# Learned estimates of DFT results for materials that may not exist (not calculations)

We ran ML-r2SCAN with HSE06 band edges on ScPd2Ga on AlN(000-1) (remark: this method failed a lab check) and found that its n-type Schottky barrier is 1.98 eV.
We ran ML-r2SCAN with HSE06 band edges on MgIr2 on ZnTe(001) (remark: this method failed a lab check) and found that its n-type Schottky barrier is 1.11 eV.
When a CrP2 contact to β-Ga2O3 (001) is calculated with ML-r2SCAN with HSE06 band edges (remark: this method failed a lab check), the n-type Schottky barrier is 0.73 eV.
We ran ML-r2SCAN with HSE06 band edges on W2B on GaSb(001) (remark: this method failed a lab check) and found that its n-type Schottky barrier is 0.38 eV.
When a GdSi2 contact to 6H-SiC (0001) is calculated with ML-r2SCAN with HSE06 band edges (remark: this method failed a lab check; 4f levels left out), the n-type Schottky barrier is 0.81 eV.
When a TiGa3 contact to Ge (111) is calculated with ML-r2SCAN with HSE06 band edges (remark: this method failed a lab check), the n-type Schottky barrier is 0.58 eV.
When a Hf5Si3 contact to AlN (10-10) is calculated with ML-r2SCAN with HSE06 band edges (remark: this method failed a lab check), the n-type Schottky barrier is 2.38 eV.
When Sc3RuC4 on ZnO(000-1) is calculated with ML-r2SCAN with HSE06 band edges (remark: this method failed a lab check), the n-type Schottky barrier is -0.10 eV.
When a TaPd3 contact to BeTe (001) is calculated with ML-r2SCAN with HSE06 band edges (remark: this method failed a lab check), the n-type Schottky barrier is 1.99 eV.
When a CoSi contact to α-Ga2O3 (0001) is calculated with ML-r2SCAN with HSE06 band edges (remark: this method failed a lab check), the n-type Schottky barrier is 0.53 eV.
We ran ML-r2SCAN with HSE06 band edges on an ErAu2 contact to ZnO (000-1) (remark: this method failed a lab check; 4f levels left out) and found that its n-type Schottky barrier is 0.13 eV.
When VCoSi on AlGaN2(10-10) is calculated with ML-r2SCAN with HSE06 band edges (remark: this method failed a lab check), the n-type Schottky barrier is 1.68 eV.